Estimates, from a fitted model

Columns: ML-estimated elastic constant C44 [GPa]; ML-estimated bulk modulus [GPa]
SrNi2 | 33.9 80
TbIn4Cu2Pt [R-3m] | 41.6 90
BaNaF3 | 28.7 55
Ho2O7Zr2 | 92 170
phosphorus trifluoride | 2.87 5.1
Cr0.8556S0.0744O | 81 170
C2CoO4 | 39.5 60
LiCdF3 | 25.6 69
LiBrO3 | 18.0 30
Tm3Sb2As5 | 26.9 68